compound & space group & case & method & result \\
\hline
AgMgInTe$_3$ (010) surface & Cm & from the bulk band edges & ML-r2SCAN+rVV10 & ionisation energy 5.2 eV \\
Cu$_3$PTe$_4$ & P$\bar{3}$m1 & - & ML-r2SCAN & enthalpy of formation 0.1 eV/atom \\
Bi$_{12}$WMo$_3$Te$_2$O$_{36}$ & P1 & - & ML-r2SCAN & incompressibility 66 GPa \\
K$_7$Al$_3$Zn$_2$Pd$_6$S$_{16}$ & P2$_1$ & - & ML-DD-r2SCANH with spin-orbit coupling & estimated VBM–CBM gap 2.9 eV \\